O4H12HgN8 (P-1) was studied in ML-r²SCAN+rVV10, where its hole density-of-states effective mass equals 6.7 mₑ.

C14H28Co3Bi6O20V4 (P-1) was studied in ML-r²SCAN+rVV10, where its hole density-of-states effective mass equals 10.8 mₑ.

Al3CrO6 (P-31c) was studied in ML-r²SCAN+U, where its hole density-of-states effective mass equals 11.8 mₑ.

TlGeAsO3F3 (P21/c) was studied in ML-r²SCAN+U, where its hole density-of-states effective mass equals 4.9 mₑ.